Estimated by a model fitted to DFT

## ZnS(111)A [F4̄3m] deposited on HfSe₂(0001) [P3̄m1]
estimated r²SCAN+rVV10 results
interfacial work of separation: 0.28 J m-2

## Ir₂P(100) [Fm3̄m] deposited on YSi₂(101) [I4₁/amd]
estimated r²SCAN+rVV10 results
interfacial work of separation: 5.21 J m-2

## PdHg(110) [P4/mmm] deposited on Sn(100) [I4₁/amd]
estimated r²SCAN+rVV10 results
interfacial work of separation: 1.59 J m-2

## ScAl₃(100) [Pm3̄m] deposited on NbN(101̄0) [P6̄m2]
estimated r²SCAN+rVV10 results
interfacial work of separation: 3.26 J m-2

## Mg(0001) [P6₃/mmc] deposited on TiRu(110) [Pm3̄m]
estimated r²SCAN+rVV10 results
interfacial work of separation: 2.82 J m-2

## Pnma BaI2(100) on R-3m LiRhO2(0001)
estimated r²SCAN+rVV10 results
interfacial work of separation: 0.35 J m-2

## film of Ti(0001) on PbF₂(111)
estimated r²SCAN+rVV10 results
remark: this method failed a lab check: a work of adhesion's change between two substrates
interfacial work of separation: 2.21 J m-2

## CoAsS(100) [Pca2₁] deposited on Cu₂ZnSnS₄(100) [I4̄]
estimated r²SCAN+rVV10 results
interfacial work of separation: 1.03 J m-2

## Fm-3m InTe(111) on Fm-3m DyH2(111)
estimated r²SCAN+rVV10 results
interfacial work of separation: 1.36 J m-2

## Zr(101̄0) [P6₃/mmc] deposited on Si₂N₂O(110) [Cmc2₁]
estimated r²SCAN+rVV10 results
remark: this method failed a lab check: work of separation
interfacial work of separation: 3.14 J m-2

## Ti₃SiC₂(0001) [P6₃/mmc] deposited on ZnCN₂(110) [I4̄2d]
estimated r²SCAN+rVV10 results
remark: this method failed a lab check: work of separation
interfacial work of separation: 2.33 J m-2

## film of Cu(111) on β-gallia-type Al₂O₃(100)
estimated r²SCAN+rVV10 results
remark: this method failed a lab check: a work of adhesion's change between two substrates
interfacial work of separation: 0.54 J m-2